Estimates for ideal, clean interfaces

Q: What does estimated r²SCAN+rVV10 give for an Ag(111) (Fm-3m)/KErS2(0001) (R-3m) stack (remark: this method failed a lab check: work of separation)?
A: The work of separation is 0.3 J m-2.

Q: What does estimated r²SCAN+rVV10 give for a SrCuAs(10-10) (P63/mmc)/MgGeAs2(001) (I-42d) stack?
A: The work of separation is 1.35 J m-2.

Q: What does estimated r²SCAN+rVV10 give for a MgCu2(111) (Fd-3m)/Y5Ge3(0001) (P63/mcm) stack?
A: The work of separation is 2.74 J m-2.

Q: What does estimated r²SCAN+rVV10 give for a Hf(0001) (P63/mmc)/ErMg(111) (Pm-3m) stack?
A: The work of separation is 2.79 J m-2.

Q: What does estimated r²SCAN+rVV10 give for Zr(0001) on MgO(110) (rock salt structure) (remark: this method failed a lab check: a work of adhesion's change between two substrates)?
A: The work of separation is 2.47 J m-2.

Q: What does estimated r²SCAN+rVV10 give for a MoB2(10-14) (R-3m)/TiSi2(001) (Cmcm) stack?
A: The work of separation is 2.85 J m-2.

Q: What does estimated r²SCAN+rVV10 give for a Si3N4(0001) (P63/m)/SrMg2As2(0001) (P-3m1) stack?
A: The work of separation is 2.52 J m-2.

Task: estimate the estimated r²SCAN+rVV10 result for Pb(001) in contact with OsO2(101) (remark: this method has passed no lab check, and failed one on pairs that react).
Answer: work of separation 1.05 J m-2

Q: What does estimated r²SCAN+rVV10 give for a Pd13Te3(100) (Fd-3m)/TiB(001) (Pnma) stack?
A: The work of separation is 4.45 J m-2.

Q: What does estimated r²SCAN+rVV10 give for an Ag2BaGeS4(001) (I-42m)/PbF4(001) (I4/mmm) stack?
A: The work of separation is 0.62 J m-2.

Q: What does estimated r²SCAN+rVV10 give for a Cs(110) (Im-3m)/RuO2(110) (P42/mnm) stack?
A: The work of separation is 1.51 J m-2.

Q: What does estimated r²SCAN+rVV10 give for a SrAg5(0001) (P6/mmm)/In(101) (I4/mmm) stack?
A: The work of separation is 1.67 J m-2.

Task: estimate the estimated r²SCAN+rVV10 result for a FeSe2(010) (Pnnm)/RbCl(100) (Fm-3m) stack.
Answer: work of separation 0.25 J m-2

Task: estimate the estimated r²SCAN+rVV10 result for a SrWO4(001) (I41/a)/Ag2O(100) (Pn-3m) stack.
Answer: work of separation 0.86 J m-2

Task: estimate the estimated r²SCAN+rVV10 result for a MnPt(001) (P4/mmm)/ZrO2(100) (P42/nmc) stack (remark: this method failed a lab check: work of separation).
Answer: work of separation 1.58 J m-2

Task: estimate the estimated r²SCAN+rVV10 result for Immm Ti3B4(001) on Pnma ZrPtGe(001).
Answer: work of separation 3.54 J m-2

Q: What does estimated r²SCAN+rVV10 give for a Sb(0001) (R-3m)/TiGa3(112) (I4/mmm) stack?
A: The work of separation is 0.92 J m-2.

Task: estimate the estimated r²SCAN+rVV10 result for Pm-3m LaPd3(111) on Fm-3m Th(111).
Answer: work of separation 2.67 J m-2

Task: estimate the estimated r²SCAN+rVV10 result for Hf(0001) in contact with RuO2(110) (remark: this method has passed no lab check, and failed one on pairs that react).
Answer: work of separation 5.72 J m-2

Q: What does estimated r²SCAN+rVV10 give for a NbN(10-10) (P-6m2)/NbAs2(20-1) (C2/m) stack?
A: The work of separation is 1.01 J m-2.

Task: estimate the estimated r²SCAN+rVV10 result for a PrCd(100) (Pm-3m)/LiZn(111) (Fd-3m) stack.
Answer: work of separation 1.5 J m-2

Q: What does estimated r²SCAN+rVV10 give for a TaNi3(100) (Pmmn)/Bi2O2Te(101) (I4/mmm) stack (remark: this method failed a lab check: work of separation)?
A: The work of separation is 2.13 J m-2.

Q: What does estimated r²SCAN+rVV10 give for P6/mmm NbB2(0001) on Pnma CoB(001)?
A: The work of separation is 6.62 J m-2.

Q: What does estimated r²SCAN+rVV10 give for a Cs2GeF6(110) (Fm-3m)/RuSb2(110) (Pnnm) stack?
A: The work of separation is 0.35 J m-2.

Task: estimate the estimated r²SCAN+rVV10 result for a HfB2(0001) (P6/mmm)/Be(0001) (P63/mmc) stack.
Answer: work of separation 4.34 J m-2

Q: What does estimated r²SCAN+rVV10 give for a Ni3Si(110) (Pm-3m)/SrMg(110) (Pm-3m) stack?
A: The work of separation is 2.99 J m-2.

Task: estimate the estimated r²SCAN+rVV10 result for a MgIn2S4(100) (Fd-3m)/Cu3VS4(100) (P-43m) stack.
Answer: work of separation 0.61 J m-2

Task: estimate the estimated r²SCAN+rVV10 result for Hf(0001) in contact with Ni2B(101) (remark: this method has passed no lab check, and failed one on pairs that react).
Answer: work of separation 4.9 J m-2

Q: What does estimated r²SCAN+rVV10 give for a Mg(10-10) (P63/mmc)/NbGe2(10-10) (P6222) stack?
A: The work of separation is 1.8 J m-2.

Task: estimate the estimated r²SCAN+rVV10 result for an Al(100) (Fm-3m)/Si(100) (Fd-3m) stack (remark: this method failed a lab check: work of separation).
Answer: work of separation 2.61 J m-2

Q: What does estimated r²SCAN+rVV10 give for TiAl(101) in contact with Ti-terminated PbTiO3(100) (remark: this method failed a lab check: a work of adhesion's change between two substrates)?
A: The work of separation is 2.16 J m-2.

Q: What does estimated r²SCAN+rVV10 give for a FeAl6(001) (Cmcm)/Cr3Si(111) (Pm-3n) stack?
A: The work of separation is 4.1 J m-2.